These calculated values have been blurred a little, so none is exact

With approximate HSE06, we obtain for a complex of Sr substituting for Hf and W in place of one Hf atom in HfZrO4 in Pc (an ordered alloy) a transition level for 0/-1 relative to the VBM of 4.28 eV. Calculations on a single O interstitial and the H interstitial on neighbouring sites in diamond cubic Si in Fd-3m with approximate HSE06 yield a binding energy, neutral complex from neutral partners of 0.5 eV. With approximate HSE06, we obtain for C on O's site next to La on Zr's site in monoclinic ZrO2 in P21/c an energy of the +3/0 transition above the valence band top of 2.88 eV. With approximate HSE06, we obtain for Si occupying one Al site as a nearest neighbour of C occupying one O site in sapphire (Al2O3) a transition level above valence band (+3/+2) of 2.26 eV. Calculations on the nearest-neighbour pair of the La-on-Ca substitution and La substituting for Ca in fluorite CaF2 with approximate HSE06 (remark: the host may rearrange around La_Ca–La_Ca(-1); the host may rearrange around La_Ca(-1)) yield a reaction energy gain for La_Ca(-1) + La_Ca(0) → La_Ca–La_Ca(-1) of 1.13 eV. Calculations on N substituting for O with Na occupying one Mg site as its nearest neighbour in rock-salt MgO with approximate HSE06 yield a ε(0/-1) above the valence band maximum of 1.66 eV. With approximate HSE06, we obtain for Sn substituting Ga and migrating via a Ga vacancy carrying total charge -2 in zinc-blende GaAs a diffusion barrier (in all three dimensions) of 2.63 eV. With approximate HSE06, we obtain for an interstitial Li atom and C occupying one Ge site side by side in diamond-cubic Ge in Fd-3m a binding energy, neutral complex from neutral partners of -0.57 eV.